Estimated by a model fitted to DFT

SrTl(111)/Pt(110) junction by estimated r²SCAN+rVV10 -> work of separation 3.19 J/m²